InGaTeSe4 (Cc); ML-DFT-HSE06; estimated bandgap: 1.87 eV
I4₁/amd Mo₂N(100)/P-3m1 MgO₂H₂(0001) interface; ML-r2SCAN+rVV10 (remark: this method failed a lab check); interfacial work of separation: 0.53 J/m²
non-crystalline phosphorus tantalum yttrium bismuth oxide (P₀.₃₄Ta₀.₃₄Y₀.₂Bi₀.₁₂O₂.₁₈); ML-r2SCAN with HSE06's shift (remark: a learned potential made the glass; this method failed a lab check); estimated optical band gap (Tauc): 4.83 eV
amorphous Ge2In2O7 on monolayer MoS2; ML-r2SCAN with hybrid band edges (remark: a learned potential made the glass; this method failed a lab check); conduction-band offset ΔE_c (insulator minus the semiconductor): -0.52 eV
LuYGaSbO₇ (P4₁22), Sb diffusion via vacancies, ion charge: 2, path: the easiest; ML-r2SCAN on a learned potential's paths; diffusion barrier: 2.71 eV
GaTiVO₆ (gallium titanium vanadium oxide) (P4₂nm), substitutional N on the O site, in the growth that favours it most; ML-r2SCAN with HSE06 band edges (remark: further charges may be stable); formation energy with the Fermi level at midgap: 3.28 eV
MnAuF₆ (manganese gold fluoride) (C2/c); ML-r2SCAN+U; B_0: 29.5 GPa
LaZrNbW₄O₁₆ (C2/c), substitutional C on the O site; ML-r2SCAN with HSE06 band edges (remark: further charges may be stable); (-/0) acceptor level above the valence band: 1.04 eV
(210)-oriented AgIn₃P₂Se₂ surface (P-4m2), from the bulk band edges; ML-DFT-HSE06; ionization potential (IP): 5.62 eV
In (I4/mmm), dilute Nb solute; ML-DFT-r2SCAN; heat of solution with respect to the pure elemental solute: 1.20 eV
YF3 (Cmcm); ML-r2SCAN and r2SCAN+rVV10; ε_∞: 2.48
Ni₁₆B₃ (nickel boride) (C2/c), (010) surface plane; ML-DFT-r2SCAN; E_vac − E_F: 4.62 eV